Estimates for ideal, clean interfaces

Au(111)/ZnWO4(010) stack; surrogate r2SCAN+rVV10 (remark: this method failed a lab check: a work of adhesion's change between two substrates); interfacial work of separation: 0.54 J/m²
hexagonal WN(10-10) on rhombohedral BaSnF6(11-20); surrogate r2SCAN+rVV10 (remark: this method failed a lab check: work of separation); interfacial work of separation: 0.56 J/m²
tetragonal HfH2(101) on H-phase Ti2AlN(0001); surrogate r2SCAN+rVV10; interfacial work of separation: 3.44 J/m²
monoclinic Pd7Se2(001) on orthorhombic Pd3S(001); surrogate r2SCAN+rVV10; interfacial work of separation: 2.33 J/m²
cubic LaH2(111) on orthorhombic Rb2Se3(110); surrogate r2SCAN+rVV10 (remark: this method failed a lab check: work of separation); interfacial work of separation: 1.54 J/m²
tetragonal TaRu(111) on CuAu-type NbIr(101); surrogate r2SCAN+rVV10; interfacial work of separation: 4.48 J/m²
cubic NaCl(100) on tetragonal AgLaOS(001); surrogate r2SCAN+rVV10; interfacial work of separation: 0.66 J/m²
tetragonal VNi3(001) on tetragonal Nb3B2(111); surrogate r2SCAN+rVV10; interfacial work of separation: 5.22 J/m²